Estimates for ideal, clean interfaces

| compound | functional | remark | work of separation [J/m^2] |
|---|---|---|---|
| Pm-3m ScAl3(111) on P-31c Ti6O(0001) | ML-estimated r²SCAN+rVV10 | - | 3.84 |
| YPd3(100) [Pm-3m]/ZrN(100) [Fm-3m] interface | ML-estimated r²SCAN+rVV10 | - | 2.81 |
| Ru2B3(10-12) [P6_3/mmc]/MgF2(100) [P4_2/mnm] interface | ML-estimated r²SCAN+rVV10 | this method failed a lab check: work of separation | 0.75 |
| Mo5Si3(100) [I4/mcm]/Pd(111) [Fm-3m] interface | ML-estimated r²SCAN+rVV10 | - | 4.58 |
| Ir4Si5(001) [P2_1/m]/PtAl(111) [P2_13] interface | ML-estimated r²SCAN+rVV10 | - | 3.88 |
| ZrRu(100) [Pm-3m]/WO3(001) [P4/nmm] interface | ML-estimated r²SCAN+rVV10 | this method failed a lab check: work of separation | 2.76 |
| Fm-3m ThN(111) on P63/m AcCl3(10-10) | ML-estimated r²SCAN+rVV10 | this method failed a lab check: work of separation | 0.69 |
| SiSe2(010) [Ibam]/CdSe(100) [F-43m] interface | ML-estimated r²SCAN+rVV10 | - | 0.31 |
| Hf5Te4(100) [I4/m]/CuGaS2(110) [I-42d] interface | ML-estimated r²SCAN+rVV10 | this method failed a lab check: work of separation | 1.06 |
| NbGe2(0001) [P6_222]/Cu2HgSiTe4(110) [I-42m] interface | ML-estimated r²SCAN+rVV10 | this method failed a lab check: work of separation | 1.23 |
| ScRh3(111) [Pm-3m]/SnNb2O6(100) [C2/c] interface | ML-estimated r²SCAN+rVV10 | this method failed a lab check: work of separation | 1.74 |
| NaLuS2(10-14) [R-3m]/Si(110) [Fd-3m] interface | ML-estimated r²SCAN+rVV10 | - | 0.81 |
| Pt(110) [Fm-3m]/NbSi2(10-10) [P6_222] interface | ML-estimated r²SCAN+rVV10 | - | 6.18 |
| Pnma Co2Si(001) on P42/nmc ZrO2(101) | ML-estimated r²SCAN+rVV10 | this method failed a lab check: work of separation | 1.25 |
| Nb3Sn(100) [Pm-3n]/Cu3NbS4(110) [P-43m] interface | ML-estimated r²SCAN+rVV10 | this method failed a lab check: work of separation | 2.21 |
| NbB(111) covered by CuZn(110) | ML-estimated r²SCAN+rVV10 | this method has passed no lab check, and failed one on pairs that react | 3.29 |